Rough figures, taken from calculations and perturbed at random

| Crystal | Space group | System | Functional | Remark | Result |
|---|---|---|---|---|---|
| anatase TiO$_2$ | I4$_1$/amd | complex of nitrogen replacing oxygen and yttrium replacing titanium (N$_{O}$–Y$_{Ti}$) | approximate HSE06 | N_O–Y_Ti(+6) may not be converged; N_O–Y_Ti(+4) has rearranged away from the named sites; N_O–Y_Ti(+4) may not be converged; the host may rearrange around N_O–Y_Ti(+4); the host may rearrange around N_O–Y_Ti(+6) | ε(6+/4+) − E$_v$ 1.45 eV |
| CaF2 | Fm-3m | Cr migration by the interstitial mechanism, fluorite-type, charge +1, unpaired electrons: 5 | approximate HSE06 | r2SCAN's barrier changed by -0.31 eV from the smaller supercell to the larger, so it may not be converged in the cell's size | migration barrier for 3D percolation 2.09 eV |
| InGaAs2 | P-4m2 | Cl migration by the interstitial mechanism, ordered zinc-blende, charge +1 | approximate r2SCAN | - | (0 0 1) in-plane migration barrier 1.4 eV |
| C | Fd-3m | Al on C's site next to B on C's site | approximate HSE06 | - | E$_c$ − ε(1+/0) 6.09 eV |
| bixbyite In$_2$O$_3$ | Ia$\bar{3}$ | complex of tungsten replacing indium and zirconium replacing indium (W$_{In}$–Zr$_{In}$) | approximate HSE06 | - | complex binding energy (> 0 is attractive) for W$_{In}$ (q = +3) + Zr$_{In}$ (q = +1) ⇌ (W$_{In}$-Zr$_{In}$) (q = +4) -1.13 eV |
| α-quartz GeO$_2$ | - | migration of the tin interstitial, q=+4 | approximate r2SCAN | r2SCAN's barrier changed by -0.35 eV from the smaller supercell to the larger, so it may not be converged in the cell's size | migration barrier E$_m$ in the [0 0 1] direction 0.79 eV |
| β-Si3N4 | P63/m | B on Si's site next to P on Si's site | approximate HSE06 | - | complex binding energy (> 0 is attractive) for E$_F$ = E$_v$ + E$_g$/2 0.52 eV |
| 4H-SiC | - | complex of a carbon-on-silicon antisite defect and phosphorus replacing silicon (C$_{Si}$–P$_{Si}$) | approximate HSE06 | - | complex binding energy (> 0 is attractive) for neutral defects -0.11 eV |
| zinc-blende InP | F-43m | Cd on In's site next to Mg on In's site | approximate HSE06 | the host may rearrange around Cd_In–Mg_In(0) | ε(0/1-) − E$_v$ 0.29 eV |
| zircon (ZrSiO$_4$) | - | phosphorus replacing silicon (P$_{Si}$) | approximate HSE06 | some electrons of P_Si(-3) may be the host's own | E$_c$ − ε(1-/3-) 0.6 eV |
| baddeleyite-type HfO$_2$ | - | complex of scandium replacing hafnium and interstitial lithium (Sc$_{Hf}$–Li$_{i}$) | approximate HSE06 | - | complex binding energy (> 0 is attractive) for neutral defects 5.44 eV |
| alpha-quartz SiO$_2$ | P3$_2$21 | complex of hafnium replacing silicon and a native oxygen interstitial (Hf$_{Si}$–O$_{i}$) | approximate HSE06 | - | complex binding energy (> 0 is attractive) for neutral defects 0.47 eV |
| Ta | Im-3m | Ru migration by the vacancy mechanism, bcc, on Ta's site, paired with a vacancy of Ta | approximate r2SCAN | - | migration barrier for 3D percolation 1.46 eV |
| monoclinic ZrO2 | P21/c | Nb on Zr's site next to a vacancy of O | approximate HSE06 | - | complex binding energy (> 0 is attractive) for Nb$_{Zr}$ (q = 0) + V$_{O}$ (q = +1) ⇌ (Nb$_{Zr}$-V$_{O}$) (q = +1) 0.17 eV |
| HfSiO4 | I41/amd | Si on Hf's site next to Y on Hf's site | approximate HSE06 | - | complex binding energy (> 0 is attractive) for Si$_{Hf}$ (q = -2) + Y$_{Hf}$ (q = -1) ⇌ (Si$_{Hf}$-Y$_{Hf}$) (q = -3) -0.32 eV |
| alpha-Al2O3 | R-3c | C on O's site next to Ga on Al's site | approximate HSE06 | - | ε(0/1-) − E$_v$ 3.43 eV |
| zincblende BN | - | complex of sulfur replacing nitrogen and a missing boron atom (S$_{N}$–V$_{B}$) | approximate HSE06 | S_N–v_B(0) has rearranged away from the named sites | ε(0/1-) − E$_v$ 3.39 eV |
| ordered Hf$_{0.5}$Zr$_{0.5}$O$_2$ | Pc | complex of yttrium replacing hafnium and a missing oxygen atom (Y$_{Hf}$–V$_{O}$), compositionally ordered alloy | approximate HSE06 | - | complex binding energy (> 0 is attractive) for Y$_{Hf}$ (q = -1) + V$_{O}$ (q = 0) ⇌ (Y$_{Hf}$-V$_{O}$) (q = -1) 0.2 eV |
| SiGe | F-43m | Ar migration by the interstitial mechanism, ordered zinc-blende, charge 0 | approximate r2SCAN | - | migration barrier for 3D percolation 1.17 eV |
| wurtzite GaN | P6$_3$mc | complex of manganese replacing gallium and zinc replacing gallium (Mn$_{Ga}$–Zn$_{Ga}$) | approximate HSE06 | - | E$_c$ − ε(0/1-) 1.91 eV |
| Si | Fd-3m | H migration by the interstitial mechanism, diamond-cubic, charge -1 | approximate r2SCAN | - | migration barrier for 3D percolation 0.61 eV |
| InGaZnO4 | P2/m | Hf migration by the interstitial mechanism, ordered crystalline, charge +4 | approximate r2SCAN | In r2SCAN a form with the displaced host atom further from the guest, or the host further rearranged, lies up to 0.9 eV below the lowest compact form | migration barrier E$_m$ in the [0 1 0] direction 1.94 eV |
| B4 ZnO | - | complex of lithium replacing zinc and a missing zinc atom (Li$_{Zn}$–V$_{Zn}$) | approximate HSE06 | Li_Zn–v_Zn(+1) can rearrange into a lower defect; a level of Li_Zn(0) may be missing; Li_Zn probably holds its hole too weakly here | complex binding energy (> 0 is attractive) for p-type limit, E$_F$ = E$_v$ 0.54 eV |
| zinc-blende AlAs | F-43m | Te on As's site next to a vacancy of As | approximate HSE06 | the host may rearrange around Te_As–v_As(-1); Te_As–v_As can rearrange into a lower defect | complex binding energy (> 0 is attractive) for Te$_{As}$ (q = +1) + V$_{As}$ (q = -1) + e⁻ ⇌ (Te$_{As}$-V$_{As}$) (q = -1) 0.99 eV |